All results below come from a machine-learned surrogate that estimates what the named method would give; none is a calculation or measurement. Some random noise has been added.

Question: For a P-for-Zn substitution adjacent to a Ru-for-Zn substitution in wurtzite zinc monoxide (P6_3mc), what is the binding energy E_b for neutral defects (isolated defects minus complex) in surrogate HSE06? Answer: about 1.43 eV.
In the case of a substitutional Ca impurity at the Al site adjacent to a missing As atom in zincblende AlAs (F4̄3m), the E_bind for neutral defects (> 0 is attractive) from surrogate HSE06 is 3.24 eV.
Entry for Si on Y's site next to interstitial H in cubic Y2O3 (Ia-3): surrogate HSE06 pair binding energy (neutral defects, > 0 is attractive) = about 0.98 eV.
Within surrogate HSE06, the binding energy (drop in energy from two distant neutral defects to one neutral pair) for a defect pair in monolayer WS2 with zirconium occupying one W site next to substitutional bismuth on the S site comes to 0.7 eV.
With surrogate HSE06, the Eb for neutral pair from neutral constituents (positive = bound) for a Mg substitutional on Zn paired with a Mo substitutional on Zn (Mg_Zn–Mo_Zn) in wurtzite ZnO is about 0.7 eV.
Using surrogate HSE06, we find that the binding energy for neutral defects (positive = bound) for Ag in an interstitial position complexed with a substitutional Fe impurity at the Hf site in m-HfO2 is about 5.6 eV.
The Eb for neutral defects (energy released on pairing) for the Al_{i}-Cr_{i} complex in rhombohedral AlLaO3 (R-3c), according to surrogate HSE06, is 1.4 eV.
Surrogate HSE06 predicts the binding energy of the complex for neutral pair from neutral constituents (energy released on pairing) for interstitial Au next to interstitial Zn in wurtzite BeO (P63mc) to be 3.3 eV.
Note on an Au–O defect pair (Au_Si–O_C) in 3C-carborundum (F-43m, No. 216): binding energy (positive if they attract) (between neutral defects) with surrogate HSE06 is 3.6 eV.
The surrogate HSE06 data give the Eb (neutral defects, positive if bound) for Br on O's site next to La on Sc's site in cubic Sc2O3 (Ia-3) as 1.3 eV.
Method: surrogate HSE06; property: E$_{bind}$ (energy cost of separating the pair) for neutral defects; structure: a defect pair of a germanium-for-titanium substitution and an interstitial iron atom in rutile titania; value: 0.4 eV.
The surrogate HSE06 prediction for the binding energy (positive if they attract) (between neutral defects) of Ba on Si's site next to P on Si's site in 4H-SiC (P63mc) is 2.4 eV.
